Estimates, from a fitted model

For each compound: ML-estimated static dielectric constant; ML-estimated compression modulus [GPa]; ML-estimated band gap [electronvolts]; ML-estimated enthalpy of formation [eV atom⁻¹]
DyTa0.4Sb0.6O4 16.1 169 4.35 -3.06
Ag0.4Cu0.6Cl 7.0 36.0 3.10 -0.68
Ba2InNbMo0.017W0.003O6.06 30.9 151 3.53 -2.94
Hf2O7Sc2 34.2 188 4.78 -3.83
Cl3In 6.4 13.4 5.10 -1.40
AsSb6S5 (space group C2/m) 110 36.8 1.04 -0.22
Rb6SeF4 6.6 24.3 4.07 -2.42
Li1.2Na1.8N 9.6 33.5 1.47 -0.18